Surrogate-model predictions

crystal  symmetry  system  functional  result
zinc-blende GaAs  F-43m  In on Ga's site next to interstitial Cr  surrogate hybrid DFT (HSE06)  Eb (isolated defects minus complex) for EF at the VBM 0.05 eV
monoclinic ZrO2  P21/c  vacancy of Zr next to interstitial N  ML-hybrid DFT (HSE06)  Eb (isolated defects minus complex) for (V_{Zr}–N_{i})′′ formed from V_{Zr}′′′′ + N_{i}^{••} 4.12 eV
α-Al2O3  -  fluorine at an interstitial site paired with vanadium at an interstitial site  ML-hybrid DFT (HSE06)  Eb (isolated defects minus complex) for (F_{i}–vanadium_{i})′′ formed from F_{i}′ + vanadium_{i}′ 0.16 eV
InGaZnO4  P2/m  Li on Ga's site next to Na on Ga's site, an ordered alloy  ML-predicted hybrid DFT (HSE06)  Eb (isolated defects minus complex) for neutral pair from neutral constituents 1.55 eV
HfZrO4  Pc  (C_{O}–Ge_{Hf}) defect complex, ordered mixed crystal  ML-predicted hybrid DFT (HSE06)  Eb (isolated defects minus complex) for neutral pair from neutral constituents 1.75 eV
ZnTe  F-43m  Cu on Zn's site next to interstitial Na  surrogate hybrid DFT (HSE06)  Eb (isolated defects minus complex) for (Cu_{Zn}–Na_{i})^{×} formed from Cu_{Zn}′ + Na_{i}^{•} 0.51 eV
4H-SiC  -  arsenic dopant on a silicon site paired with vanadium at an interstitial site  surrogate hybrid DFT (HSE06)  Eb (isolated defects minus complex) for (As_{Si}–vanadium_{i})^{••} formed from As_{Si}^{•} + vanadium_{i}^{•} -0.25 eV
molybdenite (MoS2)  P63/mmc  (Ag_{Mo}–Re_{Mo}) defect complex  ML-predicted hybrid DFT (HSE06)  Eb (isolated defects minus complex) for (Ag_{Mo}–Re_{Mo})^{×} formed from Ag_{Mo}′ + Re_{Mo}^{•} 0.61 eV
tetragonal SrTiO3  I4/mcm  (As_{Sr}–Mg_{Ti}) defect complex  ML-estimated hybrid DFT (HSE06)  Eb (isolated defects minus complex) for (As_{Sr}–Mg_{Ti})′ formed from As_{Sr}^{•} + Mg_{Ti}′′ 0.3 eV
2H-AlN  -  (V_{Al}–V_{Al}) defect complex  surrogate hybrid DFT (HSE06)  Eb (isolated defects minus complex) for neutral pair from neutral constituents 0.84 eV
B4 ZnO  -  (Cu_{i}–H_{i}) defect complex  estimated hybrid DFT (HSE06)  Eb (isolated defects minus complex) for neutral pair from neutral constituents -0.16 eV
rutile SnO2  P42/mnm  (As_{Sn}–Sc_{Sn}) defect complex  estimated hybrid DFT (HSE06)  Eb (isolated defects minus complex) for neutral pair from neutral constituents 2.72 eV
wurtzite GaN  P63mc  (As_{Ga}–Lu_{Ga}) defect complex  ML-hybrid DFT (HSE06)  Eb (isolated defects minus complex) for (As_{Ga}–Lu_{Ga})^{×} formed from As_{Ga}^{×} + Lu_{Ga}^{×} 0.34 eV
beta-Si3N4  -  (Ge_{Si}–K_{i}) defect complex  ML-estimated hybrid DFT (HSE06)  Eb (isolated defects minus complex) for (Ge_{Si}–K_{i})′′′ formed from Ge_{Si}′′ + K_{i}′ 0.23 eV
c-Si  -  (Sb_{Si}–Na_{i}) defect complex  estimated hybrid DFT (HSE06)  Eb (isolated defects minus complex) for neutral pair from neutral constituents -0.05 eV
cubic Sc2O3  -  (V_{Sc}–Ni_{i}) defect complex  ML-predicted hybrid DFT (HSE06)  Eb (isolated defects minus complex) for (V_{Sc}–Ni_{i})′′ formed from V_{Sc}′′′ + Ni_{i}^{•} 2.44 eV
baddeleyite-type HfO2  -  (Sn_{Hf}–K_{i}) defect complex  ML-predicted hybrid DFT (HSE06)  Eb (isolated defects minus complex) for (Sn_{Hf}–K_{i})′ formed from Sn_{Hf}′′ + K_{i}^{•} 0.8 eV
alpha-quartz SiO2  -  (V_{O}–K_{i}) defect complex  ML-hybrid DFT (HSE06)  Eb (isolated defects minus complex) for EF at the VBM -1.18 eV
diamond-cubic Ge  -  (Bi_{Ge}–V_{Ge}) defect complex  ML-predicted hybrid DFT (HSE06)  Eb (isolated defects minus complex) for (Bi_{Ge}–V_{Ge})′ formed from Bi_{Ge}^{•} + V_{Ge}′′ 1.48 eV
BN  F-43m  F on N's site next to interstitial Na  ML-estimated hybrid DFT (HSE06)  Eb (isolated defects minus complex) for (F_{N}–Na_{i})^{•••} formed from F_{N}^{••} + Na_{i}^{•} -1.59 eV
zinc-blende ZnSe  -  (Al_{Zn}–Ni_{Zn}) defect complex  ML-estimated hybrid DFT (HSE06)  Eb (isolated defects minus complex) for neutral pair from neutral constituents 0.98 eV
rutile GeO2  -  (Ni_{Ge}–C_{i}) defect complex  ML-hybrid DFT (HSE06)  Eb (isolated defects minus complex) for (Ni_{Ge}–C_{i})′ formed from Ni_{Ge}′′ + C_{i}^{•} 1.87 eV
monoclinic Ga2O3  -  (B_{Ga}–Br_{O}) defect complex  ML-predicted hybrid DFT (HSE06)  Eb (isolated defects minus complex) for (B_{Ga}–Br_{O})^{•} formed from B_{Ga}^{×} + Br_{O}^{•} 0.85 eV
fluorite CaF2  -  (In_{Ca}–Na_{Ca}) defect complex  ML-estimated hybrid DFT (HSE06)  Eb (isolated defects minus complex) for EF at midgap 0.53 eV
hexagonal La2O3  P-3m1  C on O's site next to Si on La's site  ML-hybrid DFT (HSE06)  Eb (isolated defects minus complex) for (C_{O}–Si_{La})^{×} formed from C_{O}′ + Si_{La}^{•} 1.34 eV
CuAu-I ordered InGaAs2  P-4m2  (B_{In}–C_{i}) defect complex, ordered mixed crystal  ML-predicted hybrid DFT (HSE06)  Eb (isolated defects minus complex) for (B_{In}–C_{i})^{••} formed from B_{In}^{×} + C_{i}^{••} 1.01 eV
zinc-blende InP  F-43m  P on In's site next to interstitial Li  ML-hybrid DFT (HSE06)  Eb (isolated defects minus complex) for (P_{In}–Li_{i})^{•} formed from P_{In}^{×} + Li_{i}^{•} 0.46 eV
ZrSiO4  I41/amd  (Ge_{Si}–Li_{Zr}) defect complex  ML-predicted hybrid DFT (HSE06)  Eb (isolated defects minus complex) for neutral pair from neutral constituents 0.35 eV
rhombohedral LaAlO3  R-3c  (Lu_{La}–N_{O}) defect complex  ML-hybrid DFT (HSE06)  Eb (isolated defects minus complex) for (Lu_{La}–N_{O})′ formed from Lu_{La}^{×} + N_{O}′ 0.07 eV
hafnon (HfSiO4)  -  carbon dopant on an oxygen site paired with vanadium at an interstitial site  ML-predicted hybrid DFT (HSE06)  Eb (isolated defects minus complex) for EF at the VBM -4.53 eV
cuprite Cu2O  -  (N_{O}–V_{Cu}) defect complex  ML-hybrid DFT (HSE06)  Eb (isolated defects minus complex) for (N_{O}–V_{Cu})^{•} formed from N_{O}^{•} + V_{Cu}^{×} 1.54 eV
rutile TiO2  P42/mnm  B on Ti's site next to S on O's site  ML-estimated hybrid DFT (HSE06)  Eb (isolated defects minus complex) for (B_{Ti}–S_{O})^{•••••} formed from B_{Ti}′ + S_{O}^{••••••} 2.45 eV